Neither calculated nor measured, every value below is a machine-learned model's estimate of what the named method would find. Some random noise has been added.

With exchange and correlation described by surrogate r2SCAN, the segregation energy (negative when the best interface site is more stable than a site inside the semiconductor) for a single Cu interstitial at the Si(111) face beneath a layer of Pd5B2 (remark: an idealized interface) is -1.2 eV.
The table lists the surrogate r2SCAN best-site segregation energy (interface minus semiconductor interior) for substitutional Be on the Ge site at the interface between NiSi2 (fluorite type) and Ge(110) (remark: an idealized interface) as -0.8 eV.
Surrogate r2SCAN interfacial segregation energy for the Zn_Si substitutional defect at the boundary between Si(001) and a film of Pt3In (remark: an idealized interface): -1.6 eV.
The short answer is that the surrogate r2SCAN dopant segregation energy for one Ru atom in an interstitial position at the Si(110) face beneath a layer of Er3Si5 (remark: an idealized interface) is -2.5 eV.
